{"compound": "MgZrIn6", "space_group": "P4/mmm", "method": "ML-r²SCAN", "C_abs/V of a small sphere in water (700–1350 nm) [μm²/μm³]": 2.71}
{"compound": "Sr2AgSi3Sn4", "space_group": "P-4m2", "method": "ML-r²SCAN", "R at λ = 633 nm [%]": 55.1}